## amorphous Si68Al32 oxynitride with 22% N
ML-r2SCAN+rVV10 results
remark: a learned potential made the glass
average bond length: 1.708 Å

## BaFeMoNi2O7 [C2]
ML-r2SCAN+U and PBEsol+U results
maximum shear piezoelectric coefficient d: 25.1 pC/N